Formula	Functional	Remark	Young's modulus [GPa]
a-Hf₀.₆Si₀.₄OxNy (N/(N+O) = 0.25)	ML-r2SCAN+rVV10	a learned potential made the glass	134